crystal & space group & system & method & remark & result \\
\hline
calcium hydride (CaH$_{2}$) & Pnma, no. 62 & - & ML-r2SCAN & without LO-TO splitting & top optical phonon 1195 cm-1 \\
bilayer LaAgP2Se6 & - & - & ML-r2SCAN+rVV10 & this method failed a lab check & work of separation 0.26 J/m² \\
amorphous C59N41 oxynitride with 20% N & - & - & ML-r2SCAN with HSE06's shift & a learned potential made the glass; this method failed a lab check & predicted Tauc gap 4.2 eV \\
NaCl (110) (Fm$\bar{3}$m)/AgAlSe$_{2}$ (101) (I$\bar{4}$2d) & - & - & ML-r2SCAN+rVV10 with HSE06 band edges & - & valence offset (film less substrate) -2.9 eV \\
HgGeTe$_{2}$ & R3m, no. 160 & - & ML-r2SCAN+rVV10 & - & shear modulus 12 GPa \\
LiMn$_{15}$Bi$_{2}$Cl$_{36}$ & C2/m, no. 12 & - & ML-r2SCAN+U & - & hole mass 9 m_e \\
Mg2As2O7 & P21/c & (110) surface & ML-r2SCAN & - & ionization energy 7.9 eV \\
Na$_{2}$Ca$_{3}$HfGa$_{4}$Te$_{12}$ & P2/m, no. 10 & $\mathrm{La_{Ca}}$ center & ML-r2SCAN with HSE06 band edges & further charges may be stable & transition level above valence band (+1/0) 1.0 eV \\
Sr14NbTe7Se36 & Aea2 & - & ML-r2SCAN & - & electronic permittivity by r2SCAN 8 \\
Sc$_{5}$C$_{2}$O$_{3}$ & C2/m, no. 12 & - & ML-r2SCAN & - & shear modulus 139 GPa \\
crystalline Ta$_{3}$Hf electrode on amorphous Al$_{2}$O$_{3}$ & - & - & ML-r2SCAN & a learned potential made the glass; this method failed a lab check & effective work function 3.8 eV \\
ordered Cd$_{0.25}$Zn$_{0.75}$O & Pmn2$_{1}$, no. 31 & - & ML-r2SCAN & - & shear modulus 33 GPa \\